A fitted model's guesses for known or invented materials (not simulated directly)

ML-DFT-r2SCAN run on ScGa15O24 in C2 finished: effective mass of electrons = 0.29 m0
ML-r²SCAN+rVV10 run on RbICl2 in R-3m finished: effective mass of electrons = 0.97 m0
ML-DFT-r2SCAN run on MoLaN3 in Ama2 finished: effective mass of electrons = 0.79 m0
ML-r²SCAN+rVV10 run on Cs7KEu2Cl8F4 in C2/c finished: effective mass of electrons = 0.48 m0
ML-DFT-r2SCAN run on Mg4TeSe2S in P21/c finished: effective mass of electrons = 0.250 m0
ML-r²SCAN+U run on NiCaSi2O6 clinopyroxene finished: effective mass of electrons = 15.9 m0
ML-HSE06 with spin-orbit coupling where it matters, over all directions run on TiBa2SiN4 in Pca21 finished: effective mass of electrons = 1.22 m0
ML-r²SCAN+rVV10 run on Mg4K3CsN4 in P21 finished: effective mass of electrons = 0.33 m0
ML-DFT-r2SCAN run on Nb3NaTe4O16 in P21/m finished: effective mass of electrons = 2.19 m0
ML-r²SCAN+U run on Ba4CrRuO8 in Cmmm finished: effective mass of electrons = 5.4 m0
ML-r²SCAN+rVV10 run on Ba14H17ClN2OS2 in P-1 finished: effective mass of electrons = 1.63 m0
ML-r²SCAN+U run on W2Fe6Cs2O13 in I4122 finished: effective mass of electrons = 6.4 m0
ML-DFT-r2SCAN run on CaS4O13 in C2/c finished: effective mass of electrons = 0.78 m0
ML-DFT-r2SCAN run on Be10Na5Sb2As3H10 in P63mc finished: effective mass of electrons = 0.72 m0
ML-r²SCAN+rVV10 run on Rb8Y7LuHf4Se24 in C2/c finished: effective mass of electrons = 0.74 m0
ML-r²SCAN+rVV10 run on BiSrBaAt in P42/nmc finished: effective mass of electrons = 0.36 m0
ML-DFT-r2SCAN run on TiWGe2O8 in P4/mbm finished: effective mass of electrons = 3.3 m0
ML-r²SCAN+rVV10 run on SnCs2SbAsS6 in I212121 finished: effective mass of electrons = 1.14 m0
ML-r²SCAN+rVV10 run on K2Al2Hg4GeSeS11 in C2 finished: effective mass of electrons = 0.56 m0
ML-DFT-r2SCAN run on CrO(SeO4) in P-1 finished: effective mass of electrons = 1.34 m0
ML-DFT-r2SCAN run on Ca2BS3 in Cmce finished: effective mass of electrons = 0.77 m0
ML-r²SCAN+U run on AlNbNi2O6 in Pnma finished: effective mass of electrons = 6.0 m0
ML-r²SCAN+rVV10 run on Y2KAsTe2 in P-3m1 finished: effective mass of electrons = 0.41 m0
ML-r²SCAN+rVV10 run on C19H31ClN2O in P1 finished: effective mass of electrons = 7.1 m0
ML-r²SCAN+rVV10 run on LaInP2Se6 in P21/c finished: effective mass of electrons = 1.61 m0
ML-r²SCAN+U run on K3Tl(SeO4)2 in P-3m1 finished: effective mass of electrons = 0.67 m0
ML-r²SCAN+rVV10 run on Na2Pb3HfS6 in C2/m finished: effective mass of electrons = 0.68 m0
ML-r²SCAN+rVV10 run on Ca2BaBr6 in C2/m finished: effective mass of electrons = 0.67 m0
ML-DFT-r2SCAN run on MnMg3Se4 in P2/c finished: effective mass of electrons = 0.53 m0
ML-DFT-r2SCAN run on K3NaLa4Mo8O32 in R-3m finished: effective mass of electrons = 7.1 m0
ML-r²SCAN+rVV10 run on S12H12FN5O3 in P-1 finished: effective mass of electrons = 5.3 m0
ML-DFT-r2SCAN run on Bi3Ba2Te3CO12F5 in Pbcn finished: effective mass of electrons = 1.09 m0